Estimated by a model fitted to DFT

ML-predicted r2SCAN+rVV10 gives Zn(0001)/baddeleyite-type HfO2(−111) (remark: this method failed a lab check: a work of adhesion's change between two substrates) a W_sep of 0.65 J/m^2.